Learned estimates of DFT results for real and hypothetical materials.

Calculations on intermetallic UNiAl5 (P4/mmm) with ML-r2SCAN yield an interband ε2 (5 eV) of 10. Calculations on Li9GaFe3CoIr3 (R-3m) with ML-r²SCAN+rVV10 yield a log moment slope with log volume of 0.5. Calculations on Cs6CaMg4S11 (cesium calcium magnesium sulfide) (P-1) with ML-r²SCAN+rVV10 yield a hydrostatic bulk modulus of 24 GPa. With ML-r²SCAN+rVV10, we obtain for α-Se2Br2 a gap slope with pressure of -131 meV/GPa.